Compound  Space group  Theory  Result
Ba$_{2}$CdO$_{2}$I$_{2}$  C2/m, monoclinic  ML-r2SCAN+rVV10 and HSE06  optical dielectric constant 4.00
CaCF  C2/m, monoclinic  ML-hybrid DFT (HSE06)  optical dielectric constant 2.66
K$_{2}$Sr$_{2}$(CO$_{3}$)$_{3}$  Imma, orthorhombic  ML-DFT (r2SCAN)  optical dielectric constant 2.48
Ra$_{3}$Ga$_{3}$TaSi$_{2}$O$_{14}$  P321, trigonal  ML-DFT (r2SCAN)  optical dielectric constant 3.35
LiCaMgAlS$_{4}$  Pc, monoclinic  ML-DFT (r2SCAN)  electronic part of the relative permittivity at the r²SCAN level 3.93
CdAl$_{2}$Se$_{4}$  I-4, tetragonal  ML-DFT (r2SCAN)  electronic part of the relative permittivity at the r²SCAN level 5.53
KLiTiSe$_{3}$  C2/c, monoclinic  ML-r2SCAN+rVV10 and HSE06  optical dielectric constant 6.29
CoO(CO$_{2}$)F  P-1, triclinic  ML-r2SCAN+U and HSE06  optical dielectric constant 3.55
La$_{4}$YbSi$_{3}$O$_{13}$  P6$_{3}$, hexagonal  ML-DFT (r2SCAN)  electronic part of the relative permittivity at the r²SCAN level 4.16
CdBiO(PO$_{4}$)  P-1, triclinic  ML-hybrid DFT (HSE06)  optical dielectric constant 3.61
Mg$_{2}$Al$_{4}$ZrTiN$_{8}$  P1, triclinic  ML-DFT (r2SCAN)  optical dielectric constant 5.16
SeAs$_{2}$Te$_{4}$  P1, triclinic  ML-hybrid DFT (HSE06)  optical dielectric constant 14.3
KAsClF$_{3}$  Pbca, orthorhombic  ML-hybrid DFT (HSE06)  optical dielectric constant 2.32
LaO$_{2}$  Pnma, orthorhombic  ML-DFT (r2SCAN)  optical dielectric constant 4.43
CaSc$_{2}$O$_{4}$  Pnma, orthorhombic  ML-hybrid DFT (HSE06)  optical dielectric constant 3.93
Ra4Sn3O10  Cmce  ML-DFT (r2SCAN)  optical dielectric constant 3.94
KDySe$_{2}$  R-3m, rhombohedral  ML-r2SCAN and r2SCAN+rVV10  optical dielectric constant 5.08
Mg5P2Cl4  C222  ML-DFT (r2SCAN)  electronic part of the relative permittivity at the r²SCAN level 3.71
LiCdInSe$_{3}$  Cm, monoclinic  ML-r2SCAN+rVV10 and HSE06  optical dielectric constant 5.55
Y$_{8}$BiMn$_{7}$O$_{24}$  P-1, triclinic  ML-r2SCAN+U and HSE06  optical dielectric constant 5.38
ZrSiSn6O10  Cmc21  ML-r2SCANh  optical dielectric constant 5.08
La$_{6}$Zn$_{3}$B$_{2}$Pt$_{3}$O$_{21}$  Immm, orthorhombic  ML-hybrid DFT (HSE06)  optical dielectric constant 4.71
ZnCo2S4  Fd-3m  ML-r2SCAN+U and HSE06  optical dielectric constant 9.7
Co$_{2}$FeWO$_{6}$  P1, triclinic  ML-r2SCAN+U and HSE06  optical dielectric constant 5.35